Approximate values from a learned model for known or invented materials

Calculations on the crystalline HfTiN2/ZrO2 interface with ML-r²SCAN (remark: a learned potential made the glass) yield a unrelaxed work of separation of 2.58 J/m². Calculations on Re3Mn on amorphous ZrO2 with ML-r²SCAN (remark: a learned potential made the glass) yield a unrelaxed work of separation of 2.99 J/m². Calculations on the crystalline Zr3ScC4/Al2O3 interface, with 2 O/nm² at the interface with ML-r²SCAN (remark: a learned potential made the glass) yield a unrelaxed work of separation of 3.34 J/m². Calculations on crystalline Cu on amorphous HfSiO4 with ML-r²SCAN (remark: a learned potential made the glass) yield a unrelaxed work of separation of 0.44 J/m².